# Neural-network predictions for possibly hypothetical materials (not first-principles results)

Formula; Space group; Theory; Elastic modulus c44 [GPa]
Mg2Pt3O8; R-3m; ML-r2SCAN; 31.4
Rb2NaLiS4; P4bm; ML-r2SCAN+rVV10; 10.6
HfMgInFeB3Ir12; P1; ML-r2SCAN; 130.5
ZnVSbO6; Ibam; ML-r2SCAN+U and HSE06; 46.9
Sr4TiPt5; I4; ML-r2SCAN; 23.8
ZnAg5Pd4Rh6Au2; R-3m; ML-r2SCAN; 43.2
Lu2OS; P4/nmm; ML-r2SCAN; 34.0
Na4Sr9Cr3In3Fe2O26; P41; ML-r2SCAN+U; 62.3
HK3O2; Ibam; ML-r2SCAN; 11.7
cesium copper trichloride; C2/c; ML-r2SCAN; 9.5
Ti6MgZn; P-6m2; ML-r2SCAN; 41.2
ScNb6Co2C5N; P4mm; ML-r2SCAN; 128.9
ScPd2IrZn2; P-3m1; ML-r2SCAN; 47.9
LaMg8Al4; I4/mmm; ML-r2SCAN; 33.9
LiGaRh4O8; F-43m; ML-r2SCAN; 74.5
Ta2Nb5Au; I4/mmm; ML-r2SCAN; 59.4